Calculated results with some random noise added

At the approximate HSE06 level, interstitial boron diffusion in Y2O3 in Ia-3 (bixbyite, charge +3) shows a migration barrier (in all three dimensions) of 2.43 eV.
At the approximate r2SCAN level, antimony migration by the interstitial mechanism in SiO2 in P3221 (α-quartz, charge +3) (remark: The lowest form's or the saddle's largest moves, in the smaller cell and then in HSE06, add up to over 0.8 Å, so HSE06's value is less sure) shows a kinetic barrier to long-range diffusion (along [0 0 1]) of 1.09 eV.
At the approximate HSE06 level, mobile interstitial B with charge +1 in GaN in P63mc (wurtzite) shows an energy barrier for diffusion (excluding formation) (within the (0 0 1) plane) of 1.18 eV.
According to approximate r2SCAN, beryllium migration by the interstitial mechanism in Y3Al5O12 in Ia-3d (garnet, charge +2) has a migration barrier (in all three dimensions) of 0.86 eV.
At the approximate r2SCAN level, Pd migration by the vacancy mechanism in TaC in Fm-3m (rock-salt, on Ta's site, paired with a vacancy of Ta) (remark: The lowest form has the vacancy as far from the guest as the definition allows, so they may repel, and be kept together only by the definition) shows a diffusion barrier (in all three dimensions) of 4.29 eV.
At the approximate r2SCAN level, S atom at an interstitial site in charge state +2 in 3C-SiC shows an activation energy for migration (in all three dimensions) of 2.34 eV.
At the approximate HSE06 level, K interstitial carrying total charge +1 in ZrSiO4 in I41/amd (zircon-type) shows a kinetic barrier to long-range diffusion (along [0 0 1]) of 0.16 eV.
According to approximate r2SCAN, mobile interstitial C in bcc Nb has a migration energy (in all three dimensions) of 1.34 eV.